Surrogate-model predictions

{"formula": "NaInSe₂(011̄2)/SrMg₂Sb₂(0001) junction", "xc": "ML-r²SCAN+rVV10", "work of separation W_sep [J/m²]": 0.45}
{"formula": "P6422 TaSi2(10-10) on Fm-3m YH2(111)", "xc": "ML-r²SCAN+rVV10", "work of separation W_sep [J/m²]": 2.09}
{"formula": "Tc(101̄1)/CuSe₂(010) junction", "xc": "ML-r²SCAN+rVV10", "work of separation W_sep [J/m²]": 3.08}
{"formula": "Cr₅B₃(112)/MgPd(100) junction", "xc": "ML-r²SCAN+rVV10", "work of separation W_sep [J/m²]": 3.65}
{"formula": "CdO(100)/Cs₂PtCl₆(100) junction", "xc": "ML-r²SCAN+rVV10", "work of separation W_sep [J/m²]": 0.23}
{"formula": "Ag(100)/SiC(100) (F4̄3m) junction", "xc": "ML-r²SCAN+rVV10", "remark": "this method failed a lab check: work of separation", "work of separation W_sep [J/m²]": 2.83}
{"formula": "Fd-3m NdMg2(100) on Cmcm ZrGe2(010)", "xc": "ML-r²SCAN+rVV10", "work of separation W_sep [J/m²]": 2.65}
{"formula": "N-terminated MoN(112̄0) (δ-MoN type)/TiN(001) interface", "xc": "ML-r²SCAN+rVV10", "remark": "this method has passed no lab check, and failed one on pairs that react", "work of separation W_sep [J/m²]": 1.65}
{"formula": "TiAl₃(101)/ScRh₃(100) junction", "xc": "ML-r²SCAN+rVV10", "work of separation W_sep [J/m²]": 5.18}
{"formula": "Sr₂NI(101̄4)/LaScO₃(111) junction", "xc": "ML-r²SCAN+rVV10", "work of separation W_sep [J/m²]": 0.96}
{"formula": "Si-terminated Mo₅Si₃(110) (W5Si3 type)/Zr(0001) interface", "xc": "ML-r²SCAN+rVV10", "remark": "this method has passed no lab check, and failed one on pairs that react", "work of separation W_sep [J/m²]": 3.71}
{"formula": "HfH₂(101)/Nb₃S₄(112̄0) junction", "xc": "ML-r²SCAN+rVV10", "work of separation W_sep [J/m²]": 1.39}
{"formula": "Pt₅Se₄(001)/Nb₂GaC(101̄0) junction", "xc": "ML-r²SCAN+rVV10", "work of separation W_sep [J/m²]": 1.68}
{"formula": "Fd-3m Bi2Ir2O7(110) on I4/mmm Na3PaF8(110)", "xc": "ML-r²SCAN+rVV10", "remark": "this method failed a lab check: work of separation", "work of separation W_sep [J/m²]": 0.64}
{"formula": "HgPo(110)/Sr₂GeSe₄(100) junction", "xc": "ML-r²SCAN+rVV10", "remark": "this method failed a lab check: work of separation", "work of separation W_sep [J/m²]": 0.68}
{"formula": "Li(110)/Gd₂BiO₂(001) junction", "xc": "ML-r²SCAN+rVV10", "work of separation W_sep [J/m²]": 1.89}
{"formula": "Ti₆Ge₅(010)/ZrW₂(110) junction", "xc": "ML-r²SCAN+rVV10", "work of separation W_sep [J/m²]": 4.87}
{"formula": "Tm(0001)/Nb₂AlC(0001) junction", "xc": "ML-r²SCAN+rVV10", "work of separation W_sep [J/m²]": 3.58}
{"formula": "MgSe₂(110)/SiC₂N₄(110) junction", "xc": "ML-r²SCAN+rVV10", "work of separation W_sep [J/m²]": 0.67}
{"formula": "LuMg(100)/Ti₂GaN(0001) junction", "xc": "ML-r²SCAN+rVV10", "work of separation W_sep [J/m²]": 3.03}
{"formula": "AlGaAs₂(001) [zincblende (100)]/CaSe(100) junction", "xc": "ML-r²SCAN+rVV10", "work of separation W_sep [J/m²]": 0.74}
{"formula": "P63/mmc NbSe2(0001) on P63mc BeO(0001)B", "xc": "ML-r²SCAN+rVV10", "remark": "this method failed a lab check: work of separation", "work of separation W_sep [J/m²]": 0.5}
{"formula": "Au(111)/Sr₃GeO(100) junction", "xc": "ML-r²SCAN+rVV10", "remark": "this method failed a lab check: work of separation", "work of separation W_sep [J/m²]": 1.57}
{"formula": "ZrO₂(1̄11) (baddeleyite structure)/Fe(110) interface", "xc": "ML-r²SCAN+rVV10", "remark": "this method failed a lab check: a work of adhesion's change between two substrates", "work of separation W_sep [J/m²]": 1.71}
{"formula": "OsP₂(101)/ZnGeAs₂(100) junction", "xc": "ML-r²SCAN+rVV10", "work of separation W_sep [J/m²]": 1.75}
{"formula": "SrZnF₄(112)/Cs₂TeBr₆(111) junction", "xc": "ML-r²SCAN+rVV10", "work of separation W_sep [J/m²]": 0.33}
{"formula": "cubic GaN(110)/cubic ZnS(110) junction", "xc": "ML-r²SCAN+rVV10", "work of separation W_sep [J/m²]": 0.87}
{"formula": "Er(101̄0)/PdSi(101) junction", "xc": "ML-r²SCAN+rVV10", "work of separation W_sep [J/m²]": 3.39}
{"formula": "YGa₂(101̄1)/AlAs(110) junction", "xc": "ML-r²SCAN+rVV10", "remark": "this method failed a lab check: work of separation", "work of separation W_sep [J/m²]": 1.47}
{"formula": "Hf(0001)/HfSiO₄(101) junction", "xc": "ML-r²SCAN+rVV10", "remark": "this method failed a lab check: work of separation", "work of separation W_sep [J/m²]": 1.92}
{"formula": "PdTe(101̄0)/Ba₂SnO₄(001) junction", "xc": "ML-r²SCAN+rVV10", "remark": "this method failed a lab check: work of separation", "work of separation W_sep [J/m²]": 0.52}
{"formula": "P-4m2 InGaSb2(100) [zincblende (110)] on Fddd SrN6(001)", "xc": "ML-r²SCAN+rVV10", "work of separation W_sep [J/m²]": 0.33}